Surrogate-model predictions

With surrogate r2SCAN+rVV10, we obtain for I4/mcm Zr2Si(001) on P63/mmc AuSn(10-11) an interfacial work of separation of 3.2 J m-2. With surrogate r2SCAN+rVV10, we obtain for the tetragonal Ti₅Te₄ (110)/rhombohedral PdCoO₂ (011̄5) interface an interfacial work of separation of 2.57 J m-2. Calculations on the tetragonal Ta₂Si (112)/C40 NbGe₂ (0001) interface with surrogate r2SCAN+rVV10 yield an interfacial work of separation of 3.82 J m-2. With surrogate r2SCAN+rVV10, we obtain for the cubic Nb₃Ge (100)/tetragonal Ba₄Sb₂O (001) interface (remark: this method failed a lab check: work of separation) an interfacial work of separation of 1.85 J m-2.